# Machine-learning estimates for possibly hypothetical materials

| Crystal | Symmetry | System | Method | Remark | Transition level below conduction band (0/-1) [eV] |
|---|---|---|---|---|---|
| ZnN2 | P43212 | V_N | ML-r2SCAN with HSE06 band edges | further charges may be stable | 1.09 |